Estimates, from a fitted model

# ML-estimated mean atomic volume [Å³]
In4Ti3O12 11.30
CsTiVO5 15.83
Cd13Ni41 12.86
Ba0.05Sr3.95La2O 38.5
AlH4C3O5 10.07
Sr2Zr3Mo2P2O19 13.91
Cs4MgZn3F12 16.82
K2SeO3.94S0.06 (Pnma) 17.08